# ML estimates for possibly hypothetical materials (not simulated directly)

amorphous La50Sn28Zn22 oxide by ML-r²SCAN+rVV10 (remark: a learned potential made the glass) -> formation energy -2.73 eV/atom
a-Si₀.₄₂Al₀.₃₆Hf₀.₂₂O₁.₁₇₁N₀.₄₃₃ by ML-r²SCAN+rVV10 (remark: a learned potential made the glass) -> formation energy -2.64 eV/atom